- Sc₆ZrN₇ [P1̄, #2]: ML-DFT (r2SCAN) electron-phonon resistivity at 300 K 14.4 micro-ohm cm
- Fe₄Zn₂N [Cmmm, #65]: ML-DFT (r2SCAN) electron-phonon resistivity at 300 K 43.9 micro-ohm cm
- ErNiP [P6₃/mmc, #194]: ML-DFT (r2SCAN) electron-phonon resistivity at 300 K 27.9 micro-ohm cm
- Hf₃ThN [Cmcm, #63]: ML-DFT (r2SCAN) electron-phonon resistivity at 300 K 64 micro-ohm cm
- SrCa₂LaCo [P4/mmm, #123]: ML-DFT (r2SCAN) electron-phonon resistivity at 300 K 44.3 micro-ohm cm
- LaMnC₂ [Amm2, #38]: ML-DFT (r2SCAN) electron-phonon resistivity at 300 K 97 micro-ohm cm
- HoMg₁₂ [I4/mmm, #139]: ML-DFT (r2SCAN) electron-phonon resistivity at 300 K 11.1 micro-ohm cm
- Y3Te4 [R-3m]: ML-PBEsol + spin-orbit coupling electron-phonon resistivity at 300 K 74 micro-ohm cm
- Ti₄Ge₂Sb₄Pd [I4, #79]: ML-DFT (r2SCAN) electron-phonon resistivity at 300 K 50 micro-ohm cm
- Cs₆K₇ [P6₃/mmc, #194]: ML-PBEsol + spin-orbit coupling electron-phonon resistivity at 300 K 23.5 micro-ohm cm
- ZnIn₅O₈ [F4̄3m, #216]: ML-DFT (r2SCAN) electron-phonon resistivity at 300 K 47 micro-ohm cm
- BaGaBi₂ [Cccm, #66]: ML-PBEsol + spin-orbit coupling electron-phonon resistivity at 300 K 60 micro-ohm cm
- Sc3ReC4 [Immm]: ML-DFT (r2SCAN) electron-phonon resistivity at 300 K 31.8 micro-ohm cm
- Ba₅Sb₃P₂Pd₅ [P4mm, #99]: ML-DFT (r2SCAN) electron-phonon resistivity at 300 K 66 micro-ohm cm
- La2RhCN2 [P6/mmm]: ML-DFT (r2SCAN) electron-phonon resistivity at 300 K 50 micro-ohm cm
- La₆Y₄₂Co₂₁Si₄Ni₃ [P2/m, #10]: ML-DFT (r2SCAN) electron-phonon resistivity at 300 K 164 micro-ohm cm
- ZrTa3C4 [Pm-3m]: ML-PBEsol + spin-orbit coupling electron-phonon resistivity at 300 K 17.1 micro-ohm cm
- ScIrSi [Pnma]: ML-DFT (r2SCAN) electron-phonon resistivity at 300 K 62 micro-ohm cm
- Y₃Nb [R3̄c, #167]: ML-DFT (r2SCAN) electron-phonon resistivity at 300 K 144 micro-ohm cm
- ScCoAs [F4̄3m, #216]: ML-DFT (r2SCAN) electron-phonon resistivity at 300 K 57 micro-ohm cm
- PrSc2Si4 [Immm]: ML-DFT (r2SCAN) electron-phonon resistivity at 300 K 32.3 micro-ohm cm
- UAl₂Si [P4/mmm, #123]: ML-DFT (r2SCAN) electron-phonon resistivity at 300 K 18.3 micro-ohm cm
- Zr₃MnO [Cmcm, #63]: ML-DFT (r2SCAN) electron-phonon resistivity at 300 K 106 micro-ohm cm
- ErRuPt4 [Cmcm]: ML-DFT (r2SCAN) electron-phonon resistivity at 300 K 39.0 micro-ohm cm
- TiPd3 [R3m]: ML-DFT (r2SCAN) electron-phonon resistivity at 300 K 30.0 micro-ohm cm
- SrIrGa₆ [P4/mmm, #123]: ML-DFT (r2SCAN) electron-phonon resistivity at 300 K 20.0 micro-ohm cm
- CuZnAs2 [Pmn21]: ML-DFT (r2SCAN) electron-phonon resistivity at 300 K 33.6 micro-ohm cm
- Ta2InC [P63/mmc]: ML-DFT (r2SCAN) electron-phonon resistivity at 300 K 18.3 micro-ohm cm
- Zr3MgC3 [Cmcm]: ML-DFT (r2SCAN) electron-phonon resistivity at 300 K 35.5 micro-ohm cm
- Hf₂TiB₄N [R3̄m, #166]: ML-DFT (r2SCAN) electron-phonon resistivity at 300 K 11.6 micro-ohm cm
- Ir5Ge3 [P63/mcm]: ML-DFT (r2SCAN) electron-phonon resistivity at 300 K 79 micro-ohm cm
- Mn₃Bi [I4̄2m, #121]: ML-DFT (r2SCAN) electron-phonon resistivity at 300 K 120 micro-ohm cm